Crystal; Symmetry; System; Theory; Filled surface states above valence top [eV]
CuSbO3F; P-1; (001) surface; ML-r²SCAN; 0.344